Approximate values: calculated results with some random noise added.

In approximate hybrid DFT (HSE06), the binding energy E<sub>b</sub> for neutral defects (positive if bound) associated with F on O's site next to Zr on In's site in bixbyite In2O3 (Ia-3) is about -1.00 eV.
Note that the approximate DFT (r2SCAN) energy of the impurity replacing As in the third atomic layer of GaAs with respect to the main interface site for Bi in place of As or P at the interface of In0.5Ga0.5P on GaAs(001) (1.56×10¹⁴ per cm²) is about 0.0 eV.
System: Si replacing Al or In at the interface of In<sub>0.5</sub>Al<sub>0.5</sub>As grown on InP(001) (areal density 1.43 × 10¹⁴ cm⁻²); functional: approximate hybrid DFT (HSE06); impurity transfer energy from bulk InP to bulk In<sub>0.5</sub>Al<sub>0.5</sub>As: 0.03 eV.
Approximate r2SCAN+rVV10 with HSE06 band edges | the hexagonal CdS(11-20)/tetragonal AlInAs<sub>2</sub>(100) [zincblende (110)] heterojunction | conduction band offset E<sub>c</sub>(CdS) − E<sub>c</sub>(AlInAs<sub>2</sub>) | about -0.6 eV
Evaluating the (1+/0) CTL above the VBM for a titanium–magnesium defect pair (Ti<sub>Hf</sub>–Mg<sub>Hf</sub>) in ferroelectric orthorhombic hafnium(IV) oxide (remark: the host may rearrange around Mg_Hf–Ti_Hf(+1); a lower state of Mg_Hf–Ti_Hf(+1) may be missing; the host may rearrange around Mg_Hf–Ti_Hf(0)) with approximate hybrid DFT (HSE06) gives 1.09 eV.
If you need the segregation energy relative to the bulk for indium incorporated in the film on the Si site surrounded by 4 Ti and 3 Si atoms (site 10) in wide sample 10 of silicon contacted with amorphous Ti<sub>0.50</sub>Si<sub>0.50</sub>, approximate r2SCAN (VASP, relaxed) gives about -1.7 eV.
The approximate hybrid DFT (HSE06) value of the maximum E<sub>saddle</sub> among steps that move the dopant for S migration by the vacancy mechanism in SiC (F-43m, 3C, on Si's site, paired with a vacancy of Si, charge 0, unpaired electrons: 2) is about 1.1 eV.
Question: For a platinum–arsenic defect pair (Pt<sub>Si</sub>–As<sub>Si</sub>) in c-elemental silicon, what is the (0/1-) CTL below the CBM in approximate hybrid DFT (HSE06)? Answer: -0.4 eV.
Result for P for Si in plane 1 (site 1, with 4 Si as neighbours) at a contact of amorphous Ti0.33Si0.67 on Si, sample 3, approximate r2SCAN (Ansatz, unrelaxed, cells: 4) level, electron SBH shift: -0.46 eV.
Using approximate r2SCAN with HSE06 band edges, we find that the p-type Schottky barrier for the crystalline Nb<sub>3</sub>W–amorphous HfSiO<sub>4</sub> interface, with 2 interfacial O atoms per nm² (remark: a learned potential made the glass; doubtful) is 4.27 eV.
Approximate hybrid DFT (HSE06) predicts the (1+/0) CTL below the CBM for a germanium divacancy (V<sub>Ge</sub>–V<sub>Ge</sub>) in zinc-blende Si<sub>0.5</sub>Ge<sub>0.5</sub> (F-43m, ordered alloy phase) (remark: v_Ge–v_Ge(+1) can rearrange into a lower defect; v_Ge–v_Ge(0) can rearrange into a lower defect; at or just beyond a band edge in HSE06) to be 0.81 eV.
Going by approximate HSE06 + SOC, the electron SBH shift for Sn for Si in the film (site 11, with 6 Ti and 2 Si as neighbours) at a contact of amorphous Ti0.62Si0.38 on Si, sample 2 should be 0.09 eV.
If approximate HSE06 + SOC is used for AlAs0.9375P0.0625/GaP0.875Sb0.125 on GaAs(001), the resulting valence band offset E<sub>v</sub>(AlAs<sub>0.9375</sub>P<sub>0.0625</sub>) − E<sub>v</sub>(GaP<sub>0.875</sub>Sb<sub>0.125</sub>) is -0.36 eV.
This section concerns I4/mcm W5Si3(100) on Fd-3m TiW(100) [bcc (100)], whose work of separation in approximate r2SCAN+rVV10 is 3.31 J m⁻².
Checked the approximate DFT (r2SCAN) energy barrier for migration within the (0 0 1) plane for diffusion of titanium-site silicon via titanium vacancies in hcp titanium and got about 1.10 eV.
